Estimated by a model fitted to DFT

With ML-estimated r2SCAN+rVV10, we obtain for the cubic ScPt(110)/hexagonal Zr(0001) interface a work of separation per unit area of 3.1 J/m2.
Calculations on Fe(110) on BaO-ended BaZrO3(001) (cubic perovskite structure) with ML-estimated r2SCAN+rVV10 (remark: this method failed a lab check: a work of adhesion's change between two substrates) yield an interface separation energy of 1.2 J/m2.
Calculations on a Mo(110)/C54-type TiSi$_2$(010) stack with ML-estimated r2SCAN+rVV10 (remark: this method has passed no lab check, and failed one on pairs that react) yield an interface separation energy of 4.2 J/m2.
Calculations on the cubic TbNiSb(110)/cubic ZnSe(110) interface with ML-estimated r2SCAN+rVV10 yield a work of separation per unit area of 1.1 J/m2.
With ML-estimated r2SCAN+rVV10, we obtain for the monoclinic InTaO$_4$(110)/tetragonal ZrO$_2$(100) interface a work of separation per unit area of 2.8 J/m2.
Calculations on Fm-3m Ni(111) on Fm-3m CaS(100) with ML-estimated r2SCAN+rVV10 (remark: this method failed a lab check: work of separation) yield a work of separation per unit area of 1.2 J/m2.
With ML-estimated r2SCAN+rVV10, we obtain for the cubic Pt(110)/cubic LiGa(111) interface a work of separation per unit area of 3.9 J/m2.
With ML-estimated r2SCAN+rVV10, we obtain for the tetragonal Pd$_4$Se(001)/monoclinic ZrTe$_3$(001) interface a work of separation per unit area of 1.7 J/m2.